Machine-learning estimates, not calculations

Crystal & Symmetry & Case & Method & Association energy (positive = bound) for neutral defects [eV] \\
\hline
monoclinic HfO2 & P21/c & Ba on Hf's site next to Be on Hf's site & surrogate HSE06 & 2.59 \\